Surrogate-model predictions

orthorhombic AgCuS(010)/cubic ZnAl2O4(110) stack / ML-r2SCAN+rVV10 / work per unit area to separate the interface into two free surfaces: 0.8 J m⁻²
Chevrel-phase Mo3Te4(01-12)/tetragonal K2PtCl4(201) stack / ML-r2SCAN+rVV10 (remark: this method failed a lab check: work of separation) / work per unit area to separate the interface into two free surfaces: 0.4 J m⁻²
hexagonal LaZn5(10-10)/hexagonal TaB2(0001) stack / ML-r2SCAN+rVV10 / work per unit area to separate the interface into two free surfaces: 3.6 J m⁻²
Ca(111) on Mo2B(101) (CuAl2 structure) / ML-r2SCAN+rVV10 (remark: this method has passed no lab check, and failed one on pairs that react) / reversible work per unit area to separate the interface into two free surfaces: 2.5 J m⁻²
cubic TiRu(111)/cubic LaRh2(100) stack / ML-r2SCAN+rVV10 / work per unit area to separate the interface into two free surfaces: 3.8 J m⁻²
P4/mmm MnPd(110) on C2/m CoGe(001) / ML-r2SCAN+rVV10 / work per unit area to separate the interface into two free surfaces: 3.4 J m⁻²
Fm-3m ThP(100) on Fm-3m Rb2Se(110) / ML-r2SCAN+rVV10 (remark: this method failed a lab check: work of separation) / work per unit area to separate the interface into two free surfaces: 0.6 J m⁻²
Pm-3m TbHg(110) on Fm-3m NbC(100) / ML-r2SCAN+rVV10 / work per unit area to separate the interface into two free surfaces: 2.2 J m⁻²
Imma BaAg2(011) on Cmcm ZrSi(001) / ML-r2SCAN+rVV10 / work per unit area to separate the interface into two free surfaces: 1.4 J m⁻²
PbFCl-type LaSF(101)/orthorhombic ZnCl2(010) stack / ML-r2SCAN+rVV10 / work per unit area to separate the interface into two free surfaces: 0.7 J m⁻²
trigonal Er2O2Se(0001)/monoclinic AlNbO4(20-1) stack / ML-r2SCAN+rVV10 / work per unit area to separate the interface into two free surfaces: 0.7 J m⁻²
K(110)/ThO2(111) (fluorite structure) interface / ML-r2SCAN+rVV10 (remark: this method failed a lab check: a work of adhesion's change between two substrates) / reversible work per unit area to separate the interface into two free surfaces: 0.3 J m⁻²
hexagonal Zr5Al3C(10-10)/NiAs-type RhTe(10-10) stack / ML-r2SCAN+rVV10 / work per unit area to separate the interface into two free surfaces: 2.8 J m⁻²
orthorhombic CdP2(010)/K2NiF4-type Ba2ZrS4(001) stack / ML-r2SCAN+rVV10 / work per unit area to separate the interface into two free surfaces: 0.7 J m⁻²
orthorhombic Te2SO7(010)/tetragonal ThOTe(001) stack / ML-r2SCAN+rVV10 / work per unit area to separate the interface into two free surfaces: 0.2 J m⁻²
hexagonal TaSi2(10-10)/delafossite PtCoO2(0001) stack / ML-r2SCAN+rVV10 / work per unit area to separate the interface into two free surfaces: 5.7 J m⁻²
B2 TbZn(111)/γ-Li3PO4(100) stack / ML-r2SCAN+rVV10 (remark: this method failed a lab check: work of separation) / work per unit area to separate the interface into two free surfaces: 0.9 J m⁻²
Fe2P-type Pd2Si(0001)/L12 TmIn3(110) stack / ML-r2SCAN+rVV10 / work per unit area to separate the interface into two free surfaces: 2.5 J m⁻²
B1 LiF(100)/tetragonal MgH2(110) stack / ML-r2SCAN+rVV10 / work per unit area to separate the interface into two free surfaces: 0.5 J m⁻²
cubic InSb(110)/orthorhombic Ca3SiO(001) stack / ML-r2SCAN+rVV10 / work per unit area to separate the interface into two free surfaces: 1.3 J m⁻²
orthorhombic Nb5B6(010)/cubic Xe(110) stack / ML-r2SCAN+rVV10 (remark: this method failed a lab check: work of separation) / work per unit area to separate the interface into two free surfaces: 0.4 J m⁻²
hexagonal NiSb(10-11)/hexagonal ZrB2(0001) stack / ML-r2SCAN+rVV10 / work per unit area to separate the interface into two free surfaces: 3.7 J m⁻²
antifluorite Ir2P(111)/CaFe2O4-type SrY2O4(100) stack / ML-r2SCAN+rVV10 (remark: this method failed a lab check: work of separation) / work per unit area to separate the interface into two free surfaces: 1 J m⁻²
Cu3Au-type NbIr3(111)/cubic ZrMo2(111) stack / ML-r2SCAN+rVV10 / work per unit area to separate the interface into two free surfaces: 5.8 J m⁻²